At the ML-r2SCAN level, Ca15Zn4Ag4P6Rh6 (space group R3m, no. 160) shows a modulus of elasticity in shear of 28.6 GPa.